Learned estimates of DFT results for real and hypothetical materials (not simulated directly).

We ran ML-DFT (r2SCAN) on Ti12In2Tc15W3 [I4/mmm] and found that its shear modulus is 99 GPa.

When amorphous Ta86Ca14 oxynitride with 72% N is calculated with ML-r2SCAN+rVV10 (remark: a learned potential made the glass), the Young's modulus (Y) is 139 GPa.

We ran ML-DFT (r2SCAN) on amorphous Hf<sub>14</sub>Se<sub>86</sub> (at.%) (remark: a learned potential made the glass) and found that its DC dielectric constant is 11.1.

We ran ML-r2SCAN+rVV10 on the cubic CaTe (100)/kesterite Cu<sub>2</sub>ZnSnS<sub>4</sub> (001) interface, lattice match 2 (remark: this method failed a lab check) and found that its work of separation W<sub>sep</sub> is 0.83 J/m2.

When the orthorhombic MgB<sub>4</sub> (100)/orthorhombic ScAlN<sub>2</sub> (010) [wurtzite (10-10)] interface is calculated with ML-r2SCAN+rVV10 (remark: this method failed a lab check), the work of separation W<sub>sep</sub> is 1.91 J/m2.

When amorphous Y<sub>2</sub>O<sub>3</sub>–ZrO<sub>2</sub> (49.3 mol% Y<sub>2</sub>O<sub>3</sub>, 50.7 mol% ZrO<sub>2</sub>) is calculated with ML-DFT (r2SCAN) (remark: a learned potential made the glass), the DC dielectric constant is 20.4.

We ran ML-hybrid DFT (HSE06) on W<sub>2</sub>Sr<sub>3</sub>BaO<sub>9</sub> [C2, No. 5] and found that its high-frequency relative permittivity is 4.34.

We ran ML-r2SCAN+rVV10 on InNi<sub>2</sub>Ge [P2<sub>1</sub>/m, No. 11] and found that its K<sub>0</sub> is 130 GPa.